Estimates for ideal, clean interfaces

ML-r2SCAN+rVV10 run on Cmc21 Sr2Nb2O7 (010)/R-3m SmSI (0001) finished: work of separation = 0.27 J/m²
ML-r2SCAN+rVV10 run on Fm-3m NiSi2 (110)/Pm-3m NdCd (110) finished: work of separation = 2.7 J/m²
ML-r2SCAN+rVV10 run on P63/mmc Mg (10-10)/P6/mmm LaZn5 (11-21) finished: work of separation = 1.83 J/m²
ML-r2SCAN+rVV10 run on I4/mmm ZrH2 (101)/Fm-3m Ca (111) finished: work of separation = 1.35 J/m²
ML-r2SCAN+rVV10 run on R-3m RbYS2 (10-14)/Cmcm NaAlF4 (010) finished: work of separation = 0.29 J/m²
ML-r2SCAN+rVV10 run on P-31c Ti3O (0001)/P-3m1 CaMg2N2 (0001) (remark: this method failed a lab check: work of separation) finished: work of separation = 1.78 J/m²
ML-r2SCAN+rVV10 run on Fm-3m YB12 (110)/Pm-3m BaZrO3 (100) (remark: this method failed a lab check: work of separation) finished: work of separation = 1.8 J/m²
ML-r2SCAN+rVV10 run on Cmcm TaB (010)/C2/m Y2Si2O7 (010) (remark: this method failed a lab check: work of separation) finished: work of separation = 2.16 J/m²
ML-r2SCAN+rVV10 run on Pnma NiSi(001) on Pm-3m YZn(100) finished: work of separation = 3.82 J/m²
ML-r2SCAN+rVV10 run on Hf (0001)/Ti2N (111) stack (remark: this method has passed no lab check, and failed one on pairs that react) finished: work of separation = 3.63 J/m²
ML-r2SCAN+rVV10 run on Pm-3m TbMg (111)/Fd-3m SrPd2 (111) finished: work of separation = 2.51 J/m²
ML-r2SCAN+rVV10 run on F-43m ZnTe (110)/P4mm BaTiO3 (210) finished: work of separation = 0.75 J/m²
ML-r2SCAN+rVV10 run on P42/nmc ZrO2 (100)/C2/c BiVO4 (010) finished: work of separation = 1.43 J/m²
ML-r2SCAN+rVV10 run on P-6m2 LiPd (10-10)/Imma BaPbO3 (001) (remark: this method failed a lab check: work of separation) finished: work of separation = 2.42 J/m²
ML-r2SCAN+rVV10 run on Cu (001)/NaF (110) stack (remark: this method failed a lab check: a work of adhesion's change between two substrates) finished: work of separation = 0.57 J/m²
ML-r2SCAN+rVV10 run on I4/mmm Gd2BiO2 (001)/I4/mmm MoSi2 (001) finished: work of separation = 2.57 J/m²
ML-r2SCAN+rVV10 run on P6322 Ni3N (10-11)/Pm-3m Na3OCl (110) (remark: this method failed a lab check: work of separation) finished: work of separation = 1.43 J/m²
ML-r2SCAN+rVV10 run on Pm-3m MgAu(110) on Pnma Nb2C(100) finished: work of separation = 2.44 J/m²
ML-r2SCAN+rVV10 run on Pm-3m FeRh (100)/C2/m CuAl (10-1) finished: work of separation = 3.55 J/m²
ML-r2SCAN+rVV10 run on P4/nmm SnO (001)/Fm-3m CsF (100) finished: work of separation = 0.16 J/m²
ML-r2SCAN+rVV10 run on C2/m Sr2Ru3O10(100) on P-62m Pd2Si(0001) finished: work of separation = 1.83 J/m²
ML-r2SCAN+rVV10 run on F-43m ZnTe (110)/Fd-3m MgAl2O4 (100) finished: work of separation = 0.92 J/m²
ML-r2SCAN+rVV10 run on Fm-3m Cu (111)/P-421c Pd4Se (110) finished: work of separation = 3.28 J/m²
ML-r2SCAN+rVV10 run on P-6m2 NbN (10-11)/P63/mmc AuSn (0001) finished: work of separation = 2.8 J/m²